Machine-learning estimates, not calculations

Task: estimate the surrogate r²SCAN+rVV10 result for TbZn(110)/Sr3GeO(100) (remark: this method failed a lab check: work of separation).
Answer: work of separation per unit area 1.1 J/m²

Q: What does surrogate r²SCAN+rVV10 give for TaTe4(110)/Rh(111)?
A: The work of separation per unit area is 1.6 J/m².

Q: What does surrogate r²SCAN+rVV10 give for LaVO4(001)/SiO2(001) [P41212]?
A: The work of separation per unit area is 2 J/m².

Task: estimate the surrogate r²SCAN+rVV10 result for tetragonal MoO2(001)/Dy(10-11).
Answer: work of separation per unit area 3.9 J/m²

Q: What does surrogate r²SCAN+rVV10 give for Sn(101)/CuMnAs(100)?
A: The work of separation per unit area is 1.5 J/m².

Q: What does surrogate r²SCAN+rVV10 give for Pt2B(0001)/Na2O(110) (remark: this method failed a lab check: work of separation)?
A: The work of separation per unit area is 1.4 J/m².

Task: estimate the surrogate r²SCAN+rVV10 result for CuPd(110) deposited on HfO2(210) (polar orthorhombic hafnia structure) (remark: this method failed a lab check: a work of adhesion's change between two substrates).
Answer: interface separation energy 1.3 J/m²

Task: estimate the surrogate r²SCAN+rVV10 result for TaSb2(10-1)/Pt3Ge(101).
Answer: work of separation per unit area 1.9 J/m²

Q: What does surrogate r²SCAN+rVV10 give for ZrB12(111)/SrPd5(10-10)?
A: The work of separation per unit area is 3.9 J/m².

Q: What does surrogate r²SCAN+rVV10 give for SrMg2Bi2(10-11)/BaSe(100)?
A: The work of separation per unit area is 0.7 J/m².

Q: What does surrogate r²SCAN+rVV10 give for Ag3Sn(001)/Bi2O3(010) (remark: this method failed a lab check: work of separation)?
A: The work of separation per unit area is 0.5 J/m².

Task: estimate the surrogate r²SCAN+rVV10 result for V2AlC(0001)/Cu3PSe4(010) (remark: this method failed a lab check: work of separation).
Answer: work of separation per unit area 3 J/m²